Rough figures, taken from calculations and perturbed at random.

Applied to a-Al2O3 with a crystalline Ru3Sc metal gate, with 2 interfacial O atoms per nm² (remark: a learned potential made the glass), approximate r²SCAN gives the work per unit area to separate the interface without relaxation as 3.20 J/m^2.
The approximate r²SCAN functional places the work per unit area to separate the interface without relaxation for a-Al2O3 with a crystalline W3VC4 metal gate, with 2 interfacial O atoms per nm² (remark: a learned potential made the glass) at 1.87 J/m^2.
Note that the approximate r²SCAN+rVV10 energy per unit area to separate the interface into unrelaxed slabs for the VS2/monolayer antimonene contact is about 0.34 J/m^2.
Note on the NiAl(110)/monolayer PbI2 contact: energy per unit area to separate the interface into unrelaxed slabs with approximate r²SCAN+rVV10 is 0.16 J/m^2.
If approximate r²SCAN is used for a-HfO2 with a crystalline Ni3Ta metal gate (remark: a learned potential made the glass), the resulting work per unit area to separate the interface without relaxation is about 2.90 J/m^2.
Entry for the Pt(100)/monolayer WSi2N4 contact: approximate r²SCAN+rVV10 energy per unit area to separate the interface into unrelaxed slabs = about 0.7 J/m^2.
The predicted energy per unit area to separate the interface into unrelaxed slabs for the TiN(100)/monolayer WS2 contact, using approximate r²SCAN+rVV10, is 0.6 J/m^2.
The approximate r²SCAN data give the work per unit area to separate the interface without relaxation for a-ZrO2 with a crystalline MoWC2 metal gate, with 7 interfacial O atoms per nm² (remark: a learned potential made the glass) as 1.9 J/m^2.
In the approximate r²SCAN description of a-Al2O3 with a largely disordered W3Ba metal gate, with 7 interfacial O atoms per nm² (remark: a learned potential made the glass), the work per unit area to separate the interface without relaxation is 2.2 J/m^2.
The value we adopt for the approximate r²SCAN+rVV10 energy per unit area to separate the interface into unrelaxed slabs of the Ca2N/monolayer MoS2 contact is 1.57 J/m^2.
The work per unit area to separate the interface without relaxation obtained with approximate r²SCAN for largely disordered Pt3Lu on amorphous Al2O3 with 2 O/nm² between them (remark: a learned potential made the glass) is about 2.7 J/m^2.
The approximate r²SCAN functional places the work per unit area to separate the interface without relaxation for a-HfO2 with a Ti3Pt metal gate (remark: a learned potential made the glass) at about 3.41 J/m^2.
Approximate r²SCAN | a-ZrO2 with a crystalline TaZrN2 metal gate (remark: a learned potential made the glass) | work per unit area to separate the interface without relaxation | about 1.12 J/m^2
With approximate r²SCAN, the work per unit area to separate the interface without relaxation for a-Al2O3 with a largely disordered IrLu metal gate, with 2 interfacial O atoms per nm² (remark: a learned potential made the glass) is about 4.62 J/m^2.
The approximate r²SCAN+rVV10 energy per unit area to separate the interface into unrelaxed slabs for monolayer GaTe on Ti(10-10) (remark: the sheet didn't stay whole) is 3.9 J/m^2.
The work per unit area to separate the interface without relaxation that approximate r²SCAN assigns to crystalline Nb3V on amorphous ZrO2 with 7 O/nm² between them (remark: a learned potential made the glass) is 3.48 J/m^2.
